compound, space group, case, method, remark, result
Zr₁₅Bi₁₅Pd₈Au₃, "P6₃/mcm, no. 193", -, ML-r2SCAN meta-GGA, -, plasma frequency 1.8 eV
Sr₄Ca₇MnN₂Cl₁₈, "P31c, no. 159", -, ML-r2SCAN+U+rVV10, -, bulk modulus 37 GPa
SrLa2SnO6, R3, (12-38) surface, ML-r2SCAN meta-GGA, -, surface energy 1.0 J/m²
In₀.₆₈₇₅Ga₀.₃₁₂₅As₀.₅₆₂₅Sb₀.₄₃₇₅/InₓGa₁₋ₓAs (x = 0.6875) heterojunction grown on GaAs(001), -, -, ML-HSE06 with spin–orbit coupling, this method failed a lab check, electron barrier from the first layer into the second -0.2 eV
ScIr₅Al₄, "I4/mcm, no. 140", -, ML-r2SCAN meta-GGA, -, energy of formation -1.0 eV per atom
Zr4MgSi, P4/mcc, (001) surface, ML-r2SCAN meta-GGA, -, work function 4.0 eV
Ba₁₀Lu₅Sn₉, "C2/m, no. 12", -, ML-PBEsol with spin–orbit coupling, -, resistivity at 300 K 207 μΩ cm
β-AlₓIn₁₋ₓGaO₃ (x = 0.5)/β-Ga₂O₃ heterojunction grown on β-Ga₂O₃(010), -, -, an ML model of a dielectric-dependent hybrid with spin–orbit coupling, this method failed a lab check, electron barrier from the first layer into the second 0.1 eV
Tl2LaP2S7, C2/m, -, ML-r2SCAN+rVV10, -, predicted band gap 2.4 eV
InAs/In₀.₁₂₅Al₀.₈₇₅As₀.₈₁₂₅Sb₀.₁₈₇₅ heterojunction grown on InP(110), -, -, ML-HSE06 with spin–orbit coupling, this method failed a lab check, hole barrier from the first layer into the second 0.4 eV
cubic GaSb(100)/rhombohedral CaPdF₆(112̄0) interface, -, -, ML-r2SCAN+rVV10 with HSE06 band edges, -, valence offset (film less substrate) 3.7 eV
"orthorhombic AlGaN₂(100) [wurtzite (11-20)]/orthorhombic Ca₂Ge(001) interface, lattice match 2", -, -, ML-r2SCAN+rVV10 with HSE06 band edges, -, valence offset (film less substrate) -2.7 eV
KTl(BH₄)₂, "R3̄m, no. 166", -, ML-HSE06 hybrid DFT, -, predicted band gap 5.4 eV
columbite MgNb₂O₆(100)/α-Cr₂O₃(011̄2) interface, -, -, ML-r2SCAN+rVV10 with HSE06 band edges, -, valence offset (film less substrate) -1.6 eV
InₓGa₁₋ₓP (x = 0.9375)/In₀.₉₃₇₅Al₀.₀₆₂₅As₀.₈₁₂₅P₀.₁₈₇₅ heterojunction grown on In₀.₇₅Al₀.₂₅As(001), -, -, ML-HSE06 with spin–orbit coupling, this method failed a lab check, electron barrier from the first layer into the second -0.3 eV
Sc6Ge2AsTe3, C2/m, (401) surface, ML-r2SCAN meta-GGA, -, work function 3.9 eV
AgPdS₄, "P1̄, no. 2", -, ML-r2SCAN+rVV10, -, predicted band gap 0.1 eV
Ta2Ti3Mn4Ga4Ag2W, I4/mmm, -, ML-r2SCAN meta-GGA, -, energy of formation -0.2 eV per atom
Ca₆GaAs₂N₃, "P6₃/mcm, no. 193", -, ML-r2SCAN meta-GGA, -, shear modulus 38 GPa
Pd, Fm-3m, (331) surface, ML-r2SCAN+rVV10, -, surface energy 2.1 J/m²
Ge₃SeS₂, "P3m1, no. 156", -, ML-r2SCAN and HSE06, -, electronic permittivity 17
Mg₃Ag₁₃Te₃Se₄, "R3̄m, no. 166", (011̄5) surface plane, ML-r2SCAN meta-GGA, -, work function 4.6 eV
KTaO₃/SrSnO₃ heterojunction grown on AgTaO₃(001), -, -, an ML model of a dielectric-dependent hybrid with spin–orbit coupling, this method failed a lab check, hole barrier from the first layer into the second 0.4 eV
Li₇CaFe₄Ge₃Si, "P4̄2m, no. 111", -, ML-r2SCAN+rVV10, -, predicted band gap 0.0 eV
Li₃AuZnGaAs₃, "C222₁, no. 20", (130) surface plane, ML-r2SCAN meta-GGA, -, ionization potential 4.0 eV
amorphous Al₀.₆₅Mg₀.₃₅O₁.₃₂₅, -, -, ML-r2SCAN+rVV10, a learned potential made the glass, formation energy -3.1 eV/atom
Yb₃Fe₂Sn₂Pd₄Au₂, "P1, no. 1", -, ML-DFT (PBEsol), -, resistivity at 300 K 56 μΩ cm
amorphous Ta₀.₆₃Pb₀.₃₇OxNy (N/(N+O) = 0.5), -, -, ML-r2SCAN+rVV10, a learned potential made the glass, formation energy -1.8 eV/atom
SiSe3, P21/c, (011) surface, ML-r2SCAN+rVV10, -, ionization potential 5.8 eV
monolayer SnSe2 on Rh(111), -, -, ML-r2SCAN+rVV10, -, unrelaxed work of separation 3.3 J/m²
AuCu₃ contact to 4H-SiC(0001̄), -, -, ML-r2SCAN with HSE06 band edges, this method failed a lab check, electron barrier 1.4 eV
a-Sc₀.₆Tb₀.₄O₁.₅/monolayer WS₂, -, -, ML-r2SCAN with hybrid band edges, a learned potential made the glass; this method failed a lab check; 4f levels left out, electron barrier 2.9 eV